SrRb<sub>2</sub>(SiO<sub>3</sub>)<sub>2</sub> (Iba2, no. 45), (100)-oriented surface, from the bulk band edges by ML-DFT-HSE06 => ionization energy 6.42 eV
Ba<sub>2</sub>SnSb<sub>4</sub>O<sub>14</sub> (Pbca, no. 61), (010)-oriented surface, from the bulk band edges by ML-DFT-HSE06 => ionization energy 7.29 eV
Sb2(OH)3Cl (C2/m), (110) surface, from the bulk band edges by ML-r2SCAN+U => ionization energy 6.21 eV
RbMnO<sub>4</sub> (Pnma, no. 62), (001)-oriented surface, from the bulk band edges by ML-DFT-HSE06 => ionization energy 8.55 eV
Mg2ZrB2O7 (P-421m), (201) surface, from the bulk band edges by ML-DFT-r2SCAN => ionization energy 6.94 eV
NaPr2BiO6 (P21/c), (001) surface, from the bulk band edges by ML-DFT-r2SCAN (remark: 4f levels left out) => ionization energy 5.09 eV
Ca<sub>2</sub>SbH (Cmcm, no. 63), (011)-oriented surface, from the bulk band edges by ML-DFT-HSE06 => ionization energy 3.68 eV
Gd4Cu4Te3SeS4 (P21/c), (011) surface, from the bulk band edges by ML-DFT-r2SCAN => ionization energy 4.81 eV
Ba<sub>3</sub>MoO<sub>6</sub> (R-3, no. 148), (01-12)-oriented surface, from the bulk band edges by ML-DFT-HSE06 => ionization energy 4.66 eV
ZrSiO<sub>4</sub> (I4<sub>1</sub>/a, no. 88), (101)-oriented surface, from the bulk band edges by ML-DFT-HSE06 => ionization energy 7.68 eV
LaCa<sub>2</sub>PN<sub>4</sub> (I-42m, no. 121), (100)-oriented surface, from the bulk band edges by ML-DFT-HSE06 => ionization energy 4.22 eV
La<sub>3</sub>AlO<sub>6</sub> (R-3, no. 148), (10-14)-oriented surface, from the bulk band edges by ML-DFT-HSE06 => ionization energy 5.27 eV
La<sub>4</sub>Mn<sub>4</sub>Cu<sub>3</sub>AgSe<sub>12</sub> (P2<sub>1</sub>/m, no. 11), (100)-oriented surface, from the bulk band edges by ML-r2SCAN+rVV10 => ionization energy 4.77 eV
Mg2Zn2Ta2O9 (P-3c1), (10-13) surface, from the bulk band edges by ML-DFT-HSE06 => ionization energy 8.26 eV
Si<sub>3</sub>As<sub>2</sub>S<sub>3</sub> (P-1, no. 2), (010)-oriented surface, from the bulk band edges by ML-DFT-HSE06 => ionization energy 6.17 eV
VAg<sub>3</sub>Te<sub>2</sub>Se<sub>2</sub> (P2/m, no. 10), (001)-oriented surface, from the bulk band edges by ML-r2SCAN+rVV10 => ionization energy 4.99 eV